Estimates for ideal, clean interfaces

According to ML-predicted r2SCAN+rVV10, the interface between Hf(0001) and molybdenum disilicide-structured WSi₂(101) (remark: this method has passed no lab check, and failed one on pairs that react) has a separation work of 4.2 J m⁻².